Predictions of a model fitted to DFT for known or invented materials (not first-principles results):

At the ML-r2SCAN+rVV10 level, amorphous Sc0.39Zn0.29Na0.18Al0.14OxNy (N/(N+O) = 0.2) (remark: a learned potential made the glass) shows a Young modulus of 104 GPa.

At the ML-r2SCAN+rVV10 level, amorphous Nb6S16Sb78 (remark: a learned potential made the glass) shows a Young modulus of 31 GPa.

At the ML-r2SCAN+rVV10 level, amorphous Al22Ge5Sb8Te65 (remark: a learned potential made the glass) shows a Young modulus of 24 GPa.

At the ML-r2SCAN+rVV10 level, amorphous Ti0.71Ta0.29O2.145 (remark: a learned potential made the glass) shows a Young modulus of 110 GPa.

According to ML-r²SCAN, amorphous Co74Si13Ti13 (remark: a learned potential made the glass; the modulus is about 15% above a fully relaxed glass's) has a Young modulus of 164 GPa.

According to ML-r2SCAN+rVV10, amorphous Hf0.6Si0.4OxNy (N/(N+O) = 0.31) (remark: a learned potential made the glass) has a Young modulus of 140 GPa.

At the ML-r2SCAN+rVV10 level, amorphous Ta0.56Bi0.22Nb0.11Ba0.11O2.115 (remark: a learned potential made the glass) shows a Young modulus of 70 GPa.

According to ML-r²SCAN, amorphous P26Pt6Si8Zr60 (remark: a learned potential made the glass; the modulus is about 15% above a fully relaxed glass's) has a Young modulus of 132 GPa.